Output of a DFT surrogate for materials that may not exist (not calculations):

[ML-r2SCAN+rVV10] amorphous Zr51Hf36Mo13 oxide (remark: a learned potential made the glass): Young's modulus E = 127 GPa
[ML-HSE06 + spin-orbit coupling] GaAs/Si on GaAs(110) (remark: this method failed a lab check): CBO (second layer − the first layer) = -0.40 eV
[ML-r2SCAN meta-GGA] Ru8PaNaP24 in Pm-3: E_form = -0.64 eV per atom
[ML-r2SCAN+rVV10] IrO2(110)/arsenene monolayer contact: work of adhesion W_adh for rigid separation = 2.10 J/m²